Learned estimates of DFT results for possibly hypothetical materials

ML-HSE06 predicts that Tl2YAuS3 (C2/c) has a predicted band gap of 1.49 eV.
ML-HSE06 gives HgPt2S3 (P-3m1) a predicted band gap of 0.55 eV.
an ML model of an optimally tuned hybrid with spin-orbit coupling predicts that AgInI4 (P21/c) has a predicted band gap of 3.40 eV.
ML-HSE06 predicts that Rb3Y3PtS8 (R-3m) has a predicted band gap of 2.11 eV.
ML-HSE06 gives orthorhombic CuCoF₄ (Cmmm) a predicted band gap of 2.48 eV.
ML-DD-r2SCANH with spin-orbit coupling gives monoclinic Ba₂CdBr₆ (P2₁/c) a predicted band gap of 5.71 eV.
ML-HSE06 gives triclinic Sb₂B₄O₅F₈ (P1) a predicted band gap of 6.37 eV.
ML-DD-r2SCANH with spin-orbit coupling gives rhombohedral RbK₃Ag₁₂Se₈ (R3̄m) a predicted band gap of 1.64 eV.
ML-HSE06 predicts that monoclinic C₁₀H₁₂PtN₈S₂ (P2₁/c) has a predicted band gap of 3.51 eV.
ML-HSE06 predicts that monoclinic LuSb(BO₃)₂ (C2) has a predicted band gap of 5.04 eV.
ML-HSE06 predicts that monoclinic CdFe₂Mo₂O₁₀ (P2₁/c) has a predicted band gap of 3.67 eV.
ML-HSE06 predicts that triclinic C₁₀H₂₄Ga₂I₆P₂ (P1̄) has a predicted band gap of 4.30 eV.
ML-HSE06 predicts that Ti12HgO20 (P-31m) has a predicted band gap of 0.71 eV.
ML-DD-RSH-CAM with spin-orbit coupling gives monoclinic La₇Zn₂₁CdGeP₂₃ (P2₁/m) a predicted band gap of 0.73 eV.
ML-G0W0 with spin-orbit coupling gives MgCdSe2 (I-42d) a predicted band gap of 3.04 eV.
ML-HSE06 gives monoclinic KScBiSbO₄ (P2/m) a predicted band gap of 0.05 eV.